At the ML-r²SCAN+rVV10 with HSE06 band edges level, I4/mcm W5Si3(110) on R-3c AlF3(01-12) (remark: this method failed a lab check) shows an electron barrier of 2.83 eV.
According to ML-r²SCAN+rVV10 with HSE06 band edges, a film of orthorhombic IrSi(101) on perovskite YScO3(001) (remark: this method failed a lab check) has an electron barrier of 2.82 eV.
At the ML-r²SCAN+rVV10 with HSE06 band edges level, a film of rhombohedral NiS(10-11) on tetragonal Ba2OTe(001) (remark: this method failed a lab check) shows an electron barrier of 1.61 eV.
At the ML-r²SCAN+rVV10 with HSE06 band edges level, a film of CsCl-type TmTl(100) on hexagonal MgTe(11-20) (remark: this method failed a lab check; 4f levels left out) shows an electron barrier of 0.79 eV.
At the ML-r²SCAN+rVV10 with HSE06 band edges level, a film of hexagonal Zr5Si3(10-10) on orthorhombic Sb2Se3(100) (remark: this method failed a lab check) shows an electron barrier of 0.56 eV.
According to ML-r²SCAN+rVV10 with HSE06 band edges, a film of cubic LaS(100) on trigonal PtS2(0001) (remark: this method failed a lab check) has an electron barrier of 0.51 eV.
According to ML-r²SCAN+rVV10 with HSE06 band edges, a film of cubic HfB12(110) on orthorhombic Si2N2O(110) (remark: this method failed a lab check) has an electron barrier of 3.61 eV.
According to ML-r²SCAN+rVV10 with HSE06 band edges, a film of fcc Pd(100) on orthorhombic BaGeO3(001) (remark: this method failed a lab check) has an electron barrier of 1.90 eV.
At the ML-r²SCAN+rVV10 with HSE06 band edges level, a film of cubic LuS(100) on tetragonal Sr3Ti2O7(001) (remark: this method failed a lab check) shows an electron barrier of -0.04 eV.
According to ML-r²SCAN+rVV10 with HSE06 band edges, a film of cubic FeNi3(110) on cubic KHgF3(100) (remark: this method failed a lab check) has an electron barrier of 0.11 eV.
According to ML-r²SCAN+rVV10 with HSE06 band edges, a film of hexagonal Ti2GaC(0001) on orthorhombic TlAgTe(001) (remark: this method failed a lab check) has an electron barrier of 0.34 eV.
According to ML-r²SCAN+rVV10 with HSE06 band edges, a film of rhombohedral Pt2Te3(0001) on monoclinic Al2O3(100) (remark: this method failed a lab check) has an electron barrier of 3.31 eV.
According to ML-r²SCAN+rVV10 with HSE06 band edges, a film of orthorhombic YSi(010) on rock-salt MgO(100), fit 2 (remark: this method failed a lab check) has an electron barrier of 1.91 eV.
At the ML-r²SCAN+rVV10 with HSE06 band edges level, a film of hexagonal AuSn(0001) on cubic GeTe(100) (remark: this method failed a lab check) shows an electron barrier of 0.37 eV.
According to ML-r²SCAN+rVV10 with HSE06 band edges, a film of cubic Laves phase YPt2(100) on tetragonal Ca4As2O(001) (remark: this method failed a lab check) has an electron barrier of 0.64 eV.
According to ML-r²SCAN+rVV10 with HSE06 band edges, a film of hexagonal YGa2(0001) on orthorhombic RuGa2(001), fit 2 (remark: this method failed a lab check) has an electron barrier of 0.82 eV.
According to ML-r²SCAN+rVV10 with HSE06 band edges, a film of L12 ScRh3(111) on orthorhombic YF3(111) (remark: this method failed a lab check) has an electron barrier of 3.59 eV.
According to ML-r²SCAN+rVV10 with HSE06 band edges, a film of cubic LaS(100) on cubic SrN2O6(100) (remark: this method failed a lab check) has an electron barrier of 0.64 eV.
According to ML-r²SCAN+rVV10 with HSE06 band edges, a film of marcasite-type CuSe2(010) on cubic SnTe(110) (remark: this method failed a lab check) has an electron barrier of 0.51 eV.
At the ML-r²SCAN+rVV10 with HSE06 band edges level, a film of fcc Au(100) on rhombohedral AlF3(10-14) (remark: this method failed a lab check) shows an electron barrier of 2.44 eV.
At the ML-r²SCAN+rVV10 with HSE06 band edges level, Pm-3m NiAl(110) on F-43m ZnTe(110) (remark: this method failed a lab check) shows an electron barrier of 0.92 eV.
According to ML-r²SCAN+rVV10 with HSE06 band edges, I41/amd YSi2(101) on I-42d ZnSiAs2(110) (remark: this method failed a lab check) has an electron barrier of 1.09 eV.
At the ML-r²SCAN+rVV10 with HSE06 band edges level, a film of hexagonal NbN(10-10) on cubic LiI(100) (remark: this method failed a lab check) shows an electron barrier of 4.33 eV.
According to ML-r²SCAN+rVV10 with HSE06 band edges, P4/mmm TiAlN2(001) [rock salt (100)] on P63/mmc CaIn2P2(0001), fit 2 (remark: this method failed a lab check) has an electron barrier of 1.06 eV.